{"formula": "RuGe₄P₄", "sg": "P1, No. 1", "xc": "ML-r2SCAN+rVV10", "bulk modulus [GPa]": 114}
{"formula": "BiTlLi₂", "sg": "Fm3̄m, No. 225", "xc": "ML-r2SCAN+rVV10", "bulk modulus [GPa]": 33.9}